Estimates for ideal, clean interfaces

* Zn(0001) on B-ended Ta2B(001) (CuAl2 structure): ML-estimated r²SCAN+rVV10 (remark: this method has passed no lab check, and failed one on pairs that react) work of interfacial separation per unit area 2.32 J/m^2
* SnO2(110) [P42/mnm] with a NiO(100) [Fm-3m] overlayer: ML-estimated r²SCAN+rVV10 interface separation energy 1.44 J/m^2
* Fe(110) on Sr-ended SrZrO3(010) (orthorhombic perovskite structure): ML-estimated r²SCAN+rVV10 (remark: this method failed a lab check: a work of adhesion's change between two substrates) work of interfacial separation per unit area 1.4 J/m^2
* YCuS2(100) [Pnma] with a NbIr(110) [P4/mmm] overlayer: ML-estimated r²SCAN+rVV10 (remark: this method failed a lab check: work of separation) interface separation energy 2.01 J/m^2
* Fm-3m Cu(100) on P4/nmm BaZrN2(001): ML-estimated r²SCAN+rVV10 (remark: this method failed a lab check: work of separation) interface separation energy 1.01 J/m^2
* P6/mmm ZrB2(10-11) on Im-3m W(110): ML-estimated r²SCAN+rVV10 interface separation energy 4.76 J/m^2
* ZnF2(100) [P42/mnm] with an OsAl2(001) [I4/mmm] overlayer: ML-estimated r²SCAN+rVV10 interface separation energy 2.11 J/m^2
* Rb2ZnCl4(010) [Pnma] with a LuRh2(110) [Fd-3m] overlayer: ML-estimated r²SCAN+rVV10 (remark: this method failed a lab check: work of separation) interface separation energy 0.82 J/m^2
* P4/mmm NbIr(101) on R-3m Bi(01-12): ML-estimated r²SCAN+rVV10 interface separation energy 2.27 J/m^2
* RbTmS2(0001) [R-3m] with a ZrTe5(010) [Cmcm] overlayer: ML-estimated r²SCAN+rVV10 (remark: this method failed a lab check: work of separation) interface separation energy 0.35 J/m^2
* Cu2CdGeS4(010) [Pmn21] with an Au(110) [Fm-3m] overlayer: ML-estimated r²SCAN+rVV10 (remark: this method failed a lab check: work of separation) interface separation energy 0.95 J/m^2
* InSe(0001) [R3m] with a Bi(0001) [R-3m] overlayer: ML-estimated r²SCAN+rVV10 (remark: this method failed a lab check: work of separation) interface separation energy 0.26 J/m^2
* Mg(0001) [P63/mmc] with a Zr5Si3(0001) [P63/mcm] overlayer: ML-estimated r²SCAN+rVV10 interface separation energy 2.08 J/m^2
* LaCd(110) [Pm-3m] with a TiTe2(0001) [P-3m1] overlayer: ML-estimated r²SCAN+rVV10 interface separation energy 1.49 J/m^2
* Im-3m Na(110) on P63/mmc Ti2AlN(0001): ML-estimated r²SCAN+rVV10 interface separation energy 1.61 J/m^2
* Ti2InN(0001) [P63/mmc] with a Nb6C5(11-1) [C2/m] overlayer: ML-estimated r²SCAN+rVV10 interface separation energy 4.22 J/m^2
* Pnnm Pd2B(010) on P6/mmm YCo5(11-21): ML-estimated r²SCAN+rVV10 interface separation energy 3.74 J/m^2
* ScNi2(100) [Fd-3m] with a LaSb(100) [Fm-3m] overlayer: ML-estimated r²SCAN+rVV10 interface separation energy 2.4 J/m^2
* MgTe(10-10) [P63mc] with a ZnWO4(111) [P2/c] overlayer: ML-estimated r²SCAN+rVV10 interface separation energy 0.65 J/m^2
* W(110)/ZnAl2O4(001): ML-estimated r²SCAN+rVV10 (remark: this method failed a lab check: a work of adhesion's change between two substrates) work of interfacial separation per unit area 1.57 J/m^2
* TiS2(0001) [P-3m1] with a K3P(10-10) [P63/mmc] overlayer: ML-estimated r²SCAN+rVV10 interface separation energy 0.79 J/m^2
* Fm-3m ScS(100) on Fm-3m Rb2O(100): ML-estimated r²SCAN+rVV10 (remark: this method failed a lab check: work of separation) interface separation energy 0.24 J/m^2
* Li2Se(110) [Fm-3m] with a ZnSnAs2(110) [I-42d] overlayer: ML-estimated r²SCAN+rVV10 interface separation energy 1 J/m^2
* Sr(111)/CeO2(110): ML-estimated r²SCAN+rVV10 (remark: this method failed a lab check: a work of adhesion's change between two substrates) work of interfacial separation per unit area 2.18 J/m^2